Estimates, from a fitted model

For each compound: ML-estimated elastic constant C12 [GPa]; ML-estimated incompressibility [GPa]
P321 Al0.7Ga0.3F3, 18.1, 39
Pd2Zn2LuC, 100, 140
RhTl5Ce, 42.7, 66
Ni4MgGe, 120, 160
TeF6, 4.23, 9
SrBr2O6, 22.7, 32
Ag0.9Au0.1, 93, 110
MoRu, 212, 280